Estimates for ideal, clean interfaces

With ML-estimated r2SCAN+rVV10, we obtain for the orthorhombic ditungsten carbide (111)/bcc molybdenum(100) interface a W$_{sep}$ of 5.66 J/m2. With ML-estimated r2SCAN+rVV10, we obtain for P4/mcc TaTe4(110) on Fm-3m Rh(111) a W$_{sep}$ of 1.62 J/m2. Calculations on the D03 LaMg$_{3}$(100)/β′-TaRu(110) interface with ML-estimated r2SCAN+rVV10 yield a W$_{sep}$ of 2.58 J/m2. With ML-estimated r2SCAN+rVV10, we obtain for a rhodium(111) coating on Ru-terminated ruthenium monosilicide (111) (remark: this method has passed no lab check, and failed one on pairs that react) a W$_{sep}$ of 4.02 J/m2. Calculations on Fm-3m LaSe(100) on F-43m GaSb(100) with ML-estimated r2SCAN+rVV10 (remark: this method failed a lab check: work of separation) yield a W$_{sep}$ of 1.46 J/m2. With ML-estimated r2SCAN+rVV10, we obtain for P6/mmm YGa2(0001) on P63/mmc MnAs(10-10) a W$_{sep}$ of 2.12 J/m2. With ML-estimated r2SCAN+rVV10, we obtain for the A15 trichromium silicide (111)/tetragonal molybdenum disilicide (001) interface a W$_{sep}$ of 4.69 J/m2. Calculations on the monoclinic ditellurium pentoxide (10-1)/rhombohedral iron borate (0001) interface with ML-estimated r2SCAN+rVV10 yield a W$_{sep}$ of 1.16 J/m2.